KYb3Co3Br4 exhibits an ML-estimated bandgap of 1.19 eV. Ba3Ho2(AsS4)4 exhibits an ML-estimated bandgap of 2.43 eV. Ba2Na0.4B8H1.6O15 exhibits an ML-estimated bandgap of 5.87 eV.